Properties predicted by machine learning (not calculations).

SrCaMgGa (F-43m), (210) surface / an ML model of the study of adsorption in HSE06 (starting from r2SCAN's structures) / energy of fluorine adsorption with the Heyd–Scuseria–Ernzerhof (HSE06) functional -2.74 eV
GeSi3Se8 (No. 154), Ge_Si–Si_Ge double antisite, charge: 0 / ML-DFT (r2SCAN) / antisite pair formation energy (nearby sites) 0.12 eV
β-Ga2O3(001) covered by MgEr / ML-r2SCAN with HSE06 band edges (remark: this method failed a lab check; 4f levels left out) / Schottky barrier to the conduction band -0.12 eV
Mg0.41Zr0.38Bi0.21OxNy glass (N/(N+O) = 0.2) / ML-r2SCAN+rVV10 (remark: a learned potential made the glass) / Young's modulus (Y) 107 GPa
PbTiO3/LaScO3 on LSAT(001) / an ML model of a dielectric-dependent hybrid + spin-orbit coupling (remark: this method failed a lab check) / valence band lineup (first layer measured from the second layer) 1.11 eV
1L-h-BN supported on Ti2CCl2 / ML-r2SCAN+rVV10 with HSE06 band edges (remark: this method failed a lab check) / Schottky barrier to the conduction band 3.68 eV
amorphous Al2O3 with a Re3Be overlayer / ML-DFT (r2SCAN) (remark: a learned potential made the glass) / W_sep (unrelaxed) 2.41 J m-2
Li3InV2O8 (No. 146) / ML-hybrid DFT (HSE06) / estimated energy gap 5.01 eV
a-SiO2/(Ca,Ta)Ox/a-HfO2 (Ca:Ta = 75:25 in the interlayer) / ML-DFT (r2SCAN) (remark: a learned potential made the glass; this method failed a lab check; the HfO2 is largely crystalline) / ΔVt -0.703 V
Ta0.79W0.15Ti0.06O2.545 glass / ML-r2SCAN+rVV10 (remark: a learned potential made the glass) / energy of formation -2.91 eV atom⁻¹
Li2BaIn (No. 160) / ML-DFT (r2SCAN) / incompressibility 17.9 GPa
tetragonal Si3Ge(210) [diamond structure (310)]/cubic Na2Te(110) heterojunction / ML-r2SCAN+rVV10 with HSE06 band edges / valence band lineup (film measured from the substrate) 1.57 eV